# Neural-network predictions for materials that may not exist

At the ML-r²SCAN with HSE06 band edges level, the Si(110)/Lu₅Si₃ interface, with interfacial In (remark: this method failed a lab check) shows a Schottky barrier Φn of 0.37 eV.
At the ML-r²SCAN with HSE06 band edges level, IrSn on ZnSe(110) (remark: this method failed a lab check) shows a Schottky barrier Φn of 1.12 eV.
At the ML-r²SCAN with HSE06 band edges level, the α-Ga₂O₃(0001)/ZrGe interface (remark: this method failed a lab check) shows a Schottky barrier Φn of 0.24 eV.
At the ML-r²SCAN with HSE06 band edges level, the c-BN(001)/IrGe interface (remark: this method failed a lab check) shows a Schottky barrier Φn of 3.51 eV.
According to ML-r²SCAN with HSE06 band edges, the 3C-SiC(001)/RhBi₂ interface (remark: this method failed a lab check) has a Schottky barrier Φn of 0.74 eV.
According to ML-r²SCAN with HSE06 band edges, the GaN(0001̄)/La₃In interface (remark: this method failed a lab check) has a Schottky barrier Φn of 0.73 eV.
At the ML-r²SCAN with HSE06 band edges level, the O-terminated diamond(111)/PdAs₂ interface (remark: this method failed a lab check) shows a Schottky barrier Φn of 3.92 eV.
According to ML-r²SCAN with HSE06 band edges, the AlN(0001)/ScCo₂ interface (remark: this method failed a lab check) has a Schottky barrier Φn of 3.04 eV.
According to ML-r²SCAN with HSE06 band edges, the ZnO(0001)/TaSi₂ interface (remark: this method failed a lab check) has a Schottky barrier Φn of -0.73 eV.
At the ML-r²SCAN with HSE06 band edges level, the ZnS(110)/Hf₂Pd interface (remark: this method failed a lab check) shows a Schottky barrier Φn of 1.00 eV.
At the ML-r²SCAN with HSE06 band edges level, the BAs(001)/TiSb₂ interface (remark: this method failed a lab check) shows a Schottky barrier Φn of 1.13 eV.
At the ML-r²SCAN with HSE06 band edges level, the Ge(110)/MoNi₃ interface (remark: this method failed a lab check) shows a Schottky barrier Φn of 0.54 eV.
According to ML-r²SCAN with HSE06 band edges, InP3 on InP(001) (remark: this method failed a lab check) has a Schottky barrier Φn of 0.36 eV.
At the ML-r²SCAN with HSE06 band edges level, the β-Ga₂O₃(010)/LaH₂ interface (remark: this method failed a lab check) shows a Schottky barrier Φn of 0.07 eV.
At the ML-r²SCAN with HSE06 band edges level, Ag3Sn on InGaAs2(001) (remark: this method failed a lab check) shows a Schottky barrier Φn of 0.02 eV.
According to ML-r²SCAN with HSE06 band edges, the Si(110)/IrSn₂ interface, with interfacial Te (remark: this method failed a lab check) has a Schottky barrier Φn of 0.44 eV.